# Properties predicted by machine learning (not simulated directly)

Calculations on Si₃Ni₆Ir₆Au₄ in R3, no. 146 with ML-DFT-r2SCAN yield a cohesive energy with spin-orbit coupling of 5.11 eV/atom.
With ML-DFT-r2SCAN, we obtain for TaNbIr₂Rh₄C in P1, no. 1 a cohesive energy with spin-orbit coupling of 6.57 eV/atom.
With ML-DFT-r2SCAN, we obtain for Sc₃Ir₂ in P3̄m1, no. 164 a cohesive energy with spin-orbit coupling of 5.89 eV/atom.
Calculations on SrPdAuZn in Fd-3m with ML-DFT-r2SCAN yield a cohesive energy with spin-orbit coupling of 3.24 eV/atom.